Estimated by a model fitted to DFT

Within surrogate r2SCAN+rVV10, a CuAu(001)/ScN(100) junction (remark: this method failed a lab check: work of separation) is found to have a work of separation per unit area of 2.2 J/m².
Within surrogate r2SCAN+rVV10, a MgPd(100)/Zr5Te4(110) junction is found to have a work of separation per unit area of 1.93 J/m².
the Ag(001)/Si-terminated CoSi(111) interface was studied in surrogate r2SCAN+rVV10 (remark: this method has passed no lab check, and failed one on pairs that react), where its interface separation energy equals 2.38 J/m².
P63/mmc RhTe(10-10) on I41/amd YSi2(001) was studied in surrogate r2SCAN+rVV10, where its work of separation per unit area equals 1.64 J/m².